compound & symmetry & theory & E$_{ads}$(F) from HSE06+D4 [eV] \\
\hline
ordered Sr$_{0.25}$Ba$_{0.75}$O (10-14) surface & R-3m, No. 166 & an ML model of the study of adsorption in HSE06+D4 (starting from r2SCAN's structures) & 0.37 \\